Formula & Space group & Case & Method & Remark & Result \\
\hline
Ir(111) in contact with Sr$_{2}$TiO$_{4}$(001) (K2NiF4 type) & - & - & ML-r2SCAN+rVV10 with HSE06 band edges & - & electron barrier 1.28 eV \\
In0.75Ga0.25P/Si0.5Ge0.5 on GaAs(110) & - & - & ML-HSE06 + spin-orbit coupling & this method failed a lab check & hole barrier from the first layer into the second -0.52 eV \\
interface between crystalline W$_{3}$MoC$_{4}$ and HfSiO$_{4}$ & - & - & ML-r2SCAN & a learned potential made the glass & unrelaxed work of separation 0.84 J/m² \\
double-layer Zr$_{3}$I$_{8}$ & - & - & ML-r2SCAN+rVV10 & this method failed a lab check & work of separation 0.229 J/m² \\
Mo$_{3}$HSF$_{23}$ & P4$_{2}$mc & - & ML-r2SCAN+U & - & hole mass 28.2 m_e \\
Sn$_{3}$V$_{2}$Ti$_{3}$ & P6$_{3}$/mcm & - & ML-r2SCAN & - & bulk modulus 106 GPa \\
Fe$_{2}$Y & Fd$\bar{3}$m & (111)-oriented surface & ML-r2SCAN & - & surface energy 1.50 J/m2 \\
PtCaCl$_{6}$ & C2/c & - & ML-r2SCAN+rVV10 & - & formation energy -1.48 eV/atom \\